Estimated by a model fitted to DFT

Calculations on MgTi2O5(001) [Cmcm] on top of CaHCl(001) [P4/nmm] with ML-r2SCAN+rVV10 yield a work of separation per unit area of 0.28 J/m². With ML-r2SCAN+rVV10, we obtain for SrBi2O4(100) [C2/m] on top of SrHCl(001) [P4/nmm] a work of separation per unit area of 0.18 J/m². Calculations on TiAl(001) [P4/mmm] on top of CsPbF3(100) [Pm-3m] with ML-r2SCAN+rVV10 (remark: this method failed a lab check: work of separation) yield a work of separation per unit area of 1.95 J/m². Calculations on Sb(0001) [R-3m] on top of BaNb2O6(010) [C222_1] with ML-r2SCAN+rVV10 (remark: this method failed a lab check: work of separation) yield a work of separation per unit area of 0.31 J/m².